Estimated by a model fitted to DFT

m-HfO2, (C_Hf + Si_Hf) complex by surrogate HSE (remark: shallow levels aren't counted) => (5-/4-) transition level above the valence band 5.4 eV